Approximate values: calculated results with some random noise added.

For a complex of a silver substitutional on cadmium and an indium substitutional on cadmium (AgCd–InCd) in CdTe (cadmium telluride), the approximate DFT-HSE06 pairing energy (neutral pair from neutral constituents, positive = bound) is about 2.1 eV.
For the pairing energy (neutral pair from neutral constituents, positive = bound) of a complex of an indium substitutional on hafnium and an yttrium substitutional on hafnium (InHf–YHf) in baddeleyite-type hafnium oxide (remark: the host may rearrange around In_Hf–Y_Hf(0)), approximate DFT-HSE06 yields about 1.0 eV.
This section concerns a complex of a germanium substitutional on gallium and an indium substitutional on gallium (GeGa–InGa) in monoclinic gallium oxide, whose pairing energy (neutral pair from neutral constituents, positive = bound) in approximate DFT-HSE06 is about 0.1 eV.
Method: approximate DFT-HSE06; property: pairing energy (neutral pair from neutral constituents, positive = bound); structure: N on C's site next to P on Si's site in 4H-SiC (P63mc); value: about 0.96 eV.
Note on a complex of a gallium substitutional on aluminum and an oxygen vacancy defect (GaAl–VO) in sapphire (alumina): pairing energy (neutral pair from neutral constituents, positive = bound) with approximate DFT-HSE06 is 1.81 eV.
The approximate DFT-HSE06 prediction for the pairing energy (neutral pair from neutral constituents, positive = bound) of the phosphorus–vacancy pair (E center) (PGe–VGe) in Ge (germanium) is 1.2 eV.
Turning to Al on Zn's site next to Ga on Zn's site in InGaZnO4 (P2/m, an ordered alloy), the approximate DFT-HSE06 pairing energy (neutral pair from neutral constituents, positive = bound) amounts to 0.22 eV.
When a complex of a phosphorus substitutional on germanium and an oxygen vacancy defect (PGe–VO) in quartz-type germanium dioxide (remark: P_Ge–v_O(0) is lower with its parts further apart) is treated with approximate DFT-HSE06, the pairing energy (neutral pair from neutral constituents, positive = bound) is -0.4 eV.
Modelling a complex of a nitrogen substitutional on phosphorus and a phosphorus vacancy defect (NP–VP) in InP (indium phosphide) with approximate DFT-HSE06, one finds that the pairing energy (neutral pair from neutral constituents, positive = bound) is about -0.6 eV.
Within the approximate DFT-HSE06 approximation, the pairing energy (neutral pair from neutral constituents, positive = bound) for a complex of a substitutional arsenic impurity and a substitutional phosphorus impurity (AsGe–PGe) in Ge (germanium) takes the value 0.7 eV.
Modelling a vacancy of Si next to interstitial Li in diamond cubic Si (Fd-3m) (remark: the atom fills the vacancy) with approximate DFT-HSE06, one finds that the pairing energy (neutral pair from neutral constituents, positive = bound) is about 1.44 eV.
As for Ga on Sn's site next to interstitial H in alpha-SnO (P4/nmm), the pairing energy (neutral pair from neutral constituents, positive = bound) with approximate DFT-HSE06 comes out at about 2.71 eV.
Here the pairing energy (neutral pair from neutral constituents, positive = bound) for Al on B's site next to B on N's site in h-BN (P63/mmc) is given by approximate DFT-HSE06 as 1.22 eV.
Entry for B on C's site next to a vacancy of C in 3C-SiC (F-43m): approximate DFT-HSE06 pairing energy (neutral pair from neutral constituents, positive = bound) = 1.57 eV.
The approximate DFT-HSE06 number for the pairing energy (neutral pair from neutral constituents, positive = bound) of a complex of a magnesium substitutional on aluminum and a hydrogen interstitial (Mg_Al–H_i) in θ-alumina is about 5.5 eV.
